These calculated values have been blurred a little, so none is exact.

Applied to a C–Al defect pair (C$_{O}$–Al$_{Hf}$) in hafnium zirconate (HfZrO$_{4}$) (Pc, ordered arrangement of the alloy atoms), approximate r²SCAN gives the metastable transition level above valence band (+2/+1) as 2.42 eV.
The approximate r²SCAN number for the solute-vacancy binding energy (positive if they attract) of migration of the Ta$_{Ag}$–v$_{Ag}$ pair in elemental silver (Ag) (remark: The lowest form has the vacancy as far from the guest as the definition allows, so they may repel, and be kept together only by the definition) is -0.1 eV.
If you need the binding energy (positive if they attract) (Ti_Hf(-2) + v_Hf(-4) → Ti_Hf–v_Hf(-6)) for a vacancy–Ti defect pair (v$_{Hf}$–Ti$_{Hf}$) in o-hafnium dioxide (Pca2$_{1}$) (remark: Ti_Hf–v_Hf(-6) may not be converged; Ti_Hf–v_Hf can rearrange into a lower defect; v_Hf(-4) may not be converged; v_Hf can rearrange into a lower defect), approximate PBE0 gives about -1.2 eV.
For the a-Al$_{2}$O$_{3}$/lutetium interface (remark: a learned potential made the glass), the unrelaxed work of separation expected from approximate r²SCAN is about 5.46 J/m².
